## Cu (Fm$\bar{3}$m, no. 225), isolated Si solute atom
ML-r2SCAN results
heat of solution from its element: -0.22 eV

## a-Al–Si–La–O–N (19.1 at.% Al, 16.2 at.% Si, 7.2 at.% La, 28.7 at.% O and 28.7 at.% N)
ML-r2SCAN results
remark: a learned potential made the glass
static dielectric constant: 12.1